Formula  Functional  Remark  Result
amorphous Mg₀.₈Si₀.₂O₁.₂/4H-SiC interface  ML-r2SCAN with hybrid band edges  a learned potential made the glass; this method failed a lab check  conduction-edge offset (Mg₀.₈Si₀.₂O₁.₂ minus 4H-SiC) 0.7 eV
amorphous LuTaO₄/4H-SiC interface  ML-r2SCAN with hybrid band edges  a learned potential made the glass; this method failed a lab check  conduction-edge offset (LuTaO₄ minus 4H-SiC) 0.4 eV
amorphous Sc₂O₃/SiGe interface  ML-r2SCAN with hybrid band edges  a learned potential made the glass; this method failed a lab check  conduction-edge offset (Sc₂O₃ minus SiGe) 2.0 eV
amorphous Sb0.7Ti0.3O2.35 on monolayer WS2  ML-r2SCAN with hybrid band edges  a learned potential made the glass; this method failed a lab check  conduction-edge offset (Sb₀.₇Ti₀.₃O₂.₃₅ minus WS₂) -0.7 eV
amorphous Ba₀.₇Er₀.₃O₁.₁₅/InGaP₂ interface  ML-r2SCAN with hybrid band edges  a learned potential made the glass; this method failed a lab check; 4f levels left out  conduction-edge offset (Ba₀.₇Er₀.₃O₁.₁₅ minus InGaP₂) 1.2 eV
amorphous Tm₀.₈Zr₀.₂O₁.₆/4H-SiC interface  ML-r2SCAN with hybrid band edges  a learned potential made the glass; this method failed a lab check; 4f levels left out  conduction-edge offset (Tm₀.₈Zr₀.₂O₁.₆ minus 4H-SiC) 0.2 eV
amorphous HfZrO₄/GaN interface  ML-r2SCAN with hybrid band edges  a learned potential made the glass; this method failed a lab check  conduction-edge offset (HfZrO₄ minus GaN) 1.5 eV
amorphous Hf₀.₈Y₀.₂O₁.₉/Ge interface  ML-r2SCAN with hybrid band edges  a learned potential made the glass; this method failed a lab check  conduction-edge offset (Hf₀.₈Y₀.₂O₁.₉ minus Ge) 2.7 eV
amorphous Zr₀.₇Ta₀.₃O₂.₁₅/Si interface  ML-r2SCAN with hybrid band edges  a learned potential made the glass; this method failed a lab check  conduction-edge offset (Zr₀.₇Ta₀.₃O₂.₁₅ minus Si) 0.9 eV
amorphous Ga₀.₅Hf₀.₅O₀.₉₁N₀.₃₉/GaN interface  ML-r2SCAN with hybrid band edges  a learned potential made the glass; this method failed a lab check  conduction-edge offset (Ga₀.₅Hf₀.₅O₀.₉₁N₀.₃₉ minus GaN) 0.9 eV
amorphous In₂O₃/Ga₂AsP interface  ML-r2SCAN with hybrid band edges  a learned potential made the glass; this method failed a lab check  conduction-edge offset (In₂O₃ minus Ga₂AsP) -1.7 eV
amorphous Sc0.6Si0.4O1.7 on monolayer MoSe2  ML-r2SCAN with hybrid band edges  a learned potential made the glass; this method failed a lab check  conduction-edge offset (Sc₀.₆Si₀.₄O₁.₇ minus MoSe₂) 2.2 eV
amorphous Si0.7Ge0.3O2 on Si  ML-r2SCAN with hybrid band edges  a learned potential made the glass; this method failed a lab check  conduction-edge offset (Si₀.₇Ge₀.₃O₂ minus Si) 2.3 eV
amorphous Ti₂Y₂O₇/In₂AsP interface  ML-r2SCAN with hybrid band edges  a learned potential made the glass; this method failed a lab check  conduction-edge offset (Ti₂Y₂O₇ minus In₂AsP) 2.3 eV
amorphous Ti₀.₉Sr₀.₁O₁.₁₆N₀.₅/GaN interface  ML-r2SCAN with hybrid band edges  a learned potential made the glass; this method failed a lab check  conduction-edge offset (Ti₀.₉Sr₀.₁O₁.₁₆N₀.₅ minus GaN) 0.3 eV
amorphous Al0.7Zr0.3O1N0.43 on 4H-SiC  ML-r2SCAN with hybrid band edges  a learned potential made the glass; this method failed a lab check  conduction-edge offset (Al₀.₇Zr₀.₃O₁N₀.₄₃ minus 4H-SiC) 0.4 eV
amorphous Sn₀.₉Hf₀.₁O₁.₂₂N₀.₅₂/ML MoSe₂ interface  ML-r2SCAN with hybrid band edges  a learned potential made the glass; this method failed a lab check  conduction-edge offset (Sn₀.₉Hf₀.₁O₁.₂₂N₀.₅₂ minus MoSe₂) -0.6 eV
amorphous Zr₀.₇Nb₀.₃O₁.₃₁N₀.₅₆/Ge interface  ML-r2SCAN with hybrid band edges  a learned potential made the glass; this method failed a lab check  conduction-edge offset (Zr₀.₇Nb₀.₃O₁.₃₁N₀.₅₆ minus Ge) 1.0 eV
amorphous Hf₀.₉P₀.₁O₂.₀₅/ML WS₂ interface  ML-r2SCAN with hybrid band edges  a learned potential made the glass; this method failed a lab check  conduction-edge offset (Hf₀.₉P₀.₁O₂.₀₅ minus WS₂) 1.9 eV
amorphous AlSmO₃/GaN interface  ML-r2SCAN with hybrid band edges  a learned potential made the glass; this method failed a lab check; 4f levels left out  conduction-edge offset (AlSmO₃ minus GaN) 1.9 eV
amorphous Al₀.₅Zr₀.₅N₁.₁₇/4H-SiC interface  ML-r2SCAN with hybrid band edges  a learned potential made the glass; this method failed a lab check  conduction-edge offset (Al₀.₅Zr₀.₅N₁.₁₇ minus 4H-SiC) -0.3 eV
amorphous Ca₀.₅Ta₀.₅O₁.₅N₀.₁₇/InAs interface  ML-r2SCAN with hybrid band edges  a learned potential made the glass; this method failed a lab check  conduction-edge offset (Ca₀.₅Ta₀.₅O₁.₅N₀.₁₇ minus InAs) 3.2 eV
amorphous Nb₀.₇La₀.₃O₂.₂/ML MoS₂ interface  ML-r2SCAN with hybrid band edges  a learned potential made the glass; this method failed a lab check  conduction-edge offset (Nb₀.₇La₀.₃O₂.₂ minus MoS₂) 1.3 eV
amorphous Dy₀.₆Al₀.₄O₁.₅/Ge interface  ML-r2SCAN with hybrid band edges  a learned potential made the glass; this method failed a lab check; 4f levels left out  conduction-edge offset (Dy₀.₆Al₀.₄O₁.₅ minus Ge) 2.8 eV